Machine-learning estimates, not calculations

Task: estimate the estimated r2SCAN+rVV10 result for cubic potassium(111) deposited on hexagonal molybdenum diselenide (0001) (remark: this method failed a lab check: work of separation).
Answer: work of separation W_sep 0.62 J/m2

Q: What does estimated r2SCAN+rVV10 give for monoclinic niobium diantimonide (20-1) deposited on cubic Sr3SnO(100)?
A: The work of separation W_sep is 1.63 J/m2.

Q: What does estimated r2SCAN+rVV10 give for orthorhombic TaNi3(001) deposited on orthorhombic scandium monogermanide (001)?
A: The work of separation W_sep is 3.31 J/m2.

Q: What does estimated r2SCAN+rVV10 give for CuAu(101) on C-ended Ti3AlC(111) (antiperovskite structure) (remark: this method has passed no lab check, and failed one on pairs that react)?
A: The work of separation W_sep is 2.99 J/m2.

Q: What does estimated r2SCAN+rVV10 give for cubic rhodium(100) deposited on rhombohedral thorium(IV) nitride (0001) (remark: this method failed a lab check: work of separation)?
A: The work of separation W_sep is 2.51 J/m2.

Q: What does estimated r2SCAN+rVV10 give for hexagonal titanium monoselenide (10-10) deposited on orthorhombic Cu2SnTe3(121)?
A: The work of separation W_sep is 0.88 J/m2.

Q: What does estimated r2SCAN+rVV10 give for Ibam V6Si5(010) on Fm-3m TbN(100) (remark: this method failed a lab check: work of separation)?
A: The work of separation W_sep is 2.51 J/m2.

Q: What does estimated r2SCAN+rVV10 give for trigonal ditantalum nitride (0001) deposited on hexagonal lutetium(0001)?
A: The work of separation W_sep is 3.94 J/m2.

Task: estimate the estimated r2SCAN+rVV10 result for Ni(111) on B-ended Mo2B(001) (CuAl2 structure) (remark: this method has passed no lab check, and failed one on pairs that react).
Answer: work of separation W_sep 4.69 J/m2

Task: estimate the estimated r2SCAN+rVV10 result for P63/mmc Co(10-10) on P-62m CaAgAs(10-10) (remark: this method failed a lab check: work of separation).
Answer: work of separation W_sep 2.35 J/m2

Task: estimate the estimated r2SCAN+rVV10 result for orthorhombic titanium monosilicide (110) deposited on cubic lanthanum tristannide (100).
Answer: work of separation W_sep 1.87 J/m2

Q: What does estimated r2SCAN+rVV10 give for hexagonal rhenium(0001) deposited on tetragonal dizirconium silicide (101)?
A: The work of separation W_sep is 4.02 J/m2.

Q: What does estimated r2SCAN+rVV10 give for Pt3Sn(111) in contact with N-ended ε-TaN-type tantalum nitride (11−21) (remark: this method has passed no lab check, and failed one on pairs that react)?
A: The work of separation W_sep is 2.45 J/m2.

Q: What does estimated r2SCAN+rVV10 give for rhombohedral LaCuO3(11-20) deposited on monoclinic strontium metaniobate (010) (remark: this method failed a lab check: work of separation)?
A: The work of separation W_sep is 1.94 J/m2.

Task: estimate the estimated r2SCAN+rVV10 result for cubic yttrium antimonide (100) deposited on tetragonal cobalt(II) fluoride (100) (remark: this method failed a lab check: work of separation).
Answer: work of separation W_sep 1.19 J/m2

Task: estimate the estimated r2SCAN+rVV10 result for cubic TbHg(110) deposited on orthorhombic zinc chloride (010) (remark: this method failed a lab check: work of separation).
Answer: work of separation W_sep 1.5 J/m2

Q: What does estimated r2SCAN+rVV10 give for thallium(0001) in contact with SrO-ended strontium titanate (001) (remark: this method failed a lab check: a work of adhesion's change between two substrates)?
A: The work of separation W_sep is 0.49 J/m2.

Q: What does estimated r2SCAN+rVV10 give for Fd-3m LaMg2(100) on R-3m Ti8C5(01-12)?
A: The work of separation W_sep is 2.17 J/m2.

Task: estimate the estimated r2SCAN+rVV10 result for cubic Mo3Ga(111) deposited on hexagonal Ti2GaN(0001).
Answer: work of separation W_sep 4.44 J/m2

Q: What does estimated r2SCAN+rVV10 give for orthorhombic platinum digermanide (110) deposited on monoclinic Ba2Bi2O5(10-1) (remark: this method failed a lab check: work of separation)?
A: The work of separation W_sep is 0.64 J/m2.

Q: What does estimated r2SCAN+rVV10 give for cubic TiTc(100) deposited on tetragonal zirconium germanate (001) (remark: this method failed a lab check: work of separation)?
A: The work of separation W_sep is 1.85 J/m2.

Task: estimate the estimated r2SCAN+rVV10 result for cubic trivanadium silicide (100) deposited on tetragonal zinc fluoride (100) (remark: this method failed a lab check: work of separation).
Answer: work of separation W_sep 1.95 J/m2

Task: estimate the estimated r2SCAN+rVV10 result for cubic FeNi3(100) deposited on orthorhombic zirconia(100) (remark: this method failed a lab check: work of separation).
Answer: work of separation W_sep 2.3 J/m2

Q: What does estimated r2SCAN+rVV10 give for F-43m BeTe(110) on P-43m Cu3TaS4(110)?
A: The work of separation W_sep is 0.74 J/m2.

Q: What does estimated r2SCAN+rVV10 give for tetragonal Ta3B2(111) deposited on cubic aluminum(100)?
A: The work of separation W_sep is 3.73 J/m2.

Q: What does estimated r2SCAN+rVV10 give for potassium(110) in contact with beryllium oxide (10−10) (remark: this method failed a lab check: a work of adhesion's change between two substrates)?
A: The work of separation W_sep is 0.41 J/m2.

Q: What does estimated r2SCAN+rVV10 give for orthorhombic platinum digermanide (010) deposited on orthorhombic strontium hafnate (101) (remark: this method failed a lab check: work of separation)?
A: The work of separation W_sep is 1.18 J/m2.

Q: What does estimated r2SCAN+rVV10 give for rhombohedral antimony triiodide (01-12) deposited on tetragonal Ca3BN3(110)?
A: The work of separation W_sep is 0.48 J/m2.

Q: What does estimated r2SCAN+rVV10 give for Pm-3m RuAl(100) on Fm-3m RbH(110) (remark: this method failed a lab check: work of separation)?
A: The work of separation W_sep is 1.56 J/m2.

Task: estimate the estimated r2SCAN+rVV10 result for cubic YPt3(100) deposited on tetragonal ruthenium dioxide (110).
Answer: work of separation W_sep 2.95 J/m2

Task: estimate the estimated r2SCAN+rVV10 result for tetragonal Hf3Si2(110) deposited on orthorhombic Fe3Al2Si4(010).
Answer: work of separation W_sep 4.65 J/m2

Task: estimate the estimated r2SCAN+rVV10 result for lanthanum(001) in contact with palladium monosilicide (011) (remark: this method has passed no lab check, and failed one on pairs that react).
Answer: work of separation W_sep 3.01 J/m2